Properties predicted by machine learning for real and hypothetical materials.

When the (10-10) surface of HfTi2 (#191) is calculated with ML-DFT-LDA, the work function is 3.84 eV.